Approximate values from a learned model for known or invented materials (not first-principles results).

| Crystal | Space group | Functional | Visible transmittance T_vis at a film thickness of 10 nm [%] |
|---|---|---|---|
| CaPd4ScRu2 | #166 | ML-DFT-r2SCAN | 20.5 |
| YHfPt4In2 | #187 | ML-DFT-r2SCAN | 38.0 |
| VTi3As4 | P3m1 | ML-DFT-r2SCAN | 27.9 |
| Y3Si2 | P-3m1 | ML-r2SCAN+rVV10 | 28.6 |
| Hf7Bi2 | #189 | ML-DFT-r2SCAN | 20.4 |
| Ca2RuAgP | #123 | ML-DFT-r2SCAN | 39.0 |
| IrRu7Au8 | C2/m | ML-DFT-r2SCAN | 14.1 |
| TiNbZn4 | F-43m | ML-DFT-r2SCAN | 23.7 |
| PtIr4Ge | #216 | ML-DFT-r2SCAN | 11.2 |
| Ba3PdIn3 | #12 | ML-DFT-r2SCAN | 38.8 |
| CaTiPt | #129 | ML-DFT-r2SCAN | 36.7 |
| Ti2AuGa | #38 | ML-DFT-r2SCAN | 26.6 |